# Surrogate-model predictions for materials that may not exist (not calculations)

monoclinic Ca2In6SeI18O (#9) by ML-r2SCAN+rVV10 => hole mass 6 m_e
ReRhSi3 (Pbcn) by ML-r2SCAN meta-GGA => hole mass 0.5 m_e
NaInSe2 (I41/amd) by ML-HSE06 with spin-orbit coupling where it matters, averaged at 300 K, over all directions => mean hole mass in HSE06 0.7 mₑ
tetragonal magnesium beryllium telluride (MgBeTe2) (#115) by ML-r2SCAN+rVV10 => hole mass 0.6 m_e
tetragonal scandium gallium nitride (ScGa2N3) (#139) by ML-r2SCAN meta-GGA => hole mass 0.8 m_e
cubic Fr6Rb3Sc3Sb2F24 (#225) by ML-r2SCAN meta-GGA => hole mass 12 m_e
orthorhombic strontium magnesium bismuth antimonide (Sr2MgBiSb) (#36) by ML-r2SCAN+rVV10 => hole mass 0.4 m_e
orthorhombic Y3Mn6Si6W6O40 (#26) by ML-r2SCAN+U => hole mass 19 m_e
triclinic C20H15Cl2SbO (#2) by ML-r2SCAN+rVV10 => hole mass 9 m_e
orthorhombic PON (#46) by ML-r2SCAN, averaged at 300 K, over all directions => mean hole mass 2.2 mₑ
triclinic O14H14IN (#2) by ML-r2SCAN+rVV10 => hole mass 31 m_e
trigonal PbB12H12 (#159) by ML-r2SCAN meta-GGA => hole mass 2.5 m_e
trigonal GaAsHBr (#156) by ML-r2SCAN+rVV10 => hole mass 0.5 m_e
rhombohedral rubidium praseodymium sulfide (RbPrS2) (#166) by ML-r2SCAN, averaged at 300 K, over all directions => mean hole mass 1.1 mₑ
GaSbO3 (Pbca) by ML-r2SCAN+rVV10 => hole mass 1.9 m_e
monoclinic potassium calcium uranium sulfide (K3Ca2US6) (#12) by ML-r2SCAN+rVV10 => hole mass 26 m_e
BeV2F12 (P21) by ML-r2SCAN+U => hole mass 28 m_e
Cs5I4Cl (Immm) by ML-r2SCAN+rVV10 => hole mass 2.8 m_e
monoclinic CuGaP2S6 (#9) by ML-r2SCAN+rVV10 => hole mass 1.8 m_e
Al2GaAg3As6Se15 (P2/m) by ML-r2SCAN+rVV10 => hole mass 0.8 m_e
triclinic Ba2SrBi3N3O3 (#2) by ML-r2SCAN meta-GGA => hole mass 1.7 m_e
Fr2ScGaGeO6 (P-1) by ML-r2SCAN meta-GGA => hole mass 6 m_e
monoclinic Cs2MoO2S2 (#15) by ML-r2SCAN meta-GGA => hole mass 3.2 m_e
orthorhombic potassium indium oxide (K8In2O7) (#59) by ML-r2SCAN meta-GGA => hole mass 14 m_e